| crystal | space group | system | theory | remark | result |
|---|---|---|---|---|---|
| monoclinic Fe(H2PO4)2·2H2O | P21/c | - | ML-DFT-HSE06 | - | ε_inf 2.43 |
| junction between β-Al0.75In0.5Ga0.75O3 and β-Ga1.5Al0.5O3 (substrate: β-Al0.5In0.5GaO3(010)) | - | - | an ML model of a dielectric-dependent hybrid + spin-orbit coupling | this method failed a lab check | conduction band offset (β-Al0.5Ga1.5O3 relative to β-Al0.75In0.5Ga0.75O3) 0.35 eV |
| orthorhombic Ti3RhC | Cmcm | (010) surface plane | an ML model of the study of adsorption in HSE06 (starting from r²SCAN's structures) | - | hydrogen adsorption energy calculated with the HSE06 hybrid functional -0.99 eV |
| triclinic CaLa3Sn2Ge3Rh5 | P-1 | - | ML-DFT-r2SCAN | - | plasma frequency ωp 2.61 eV |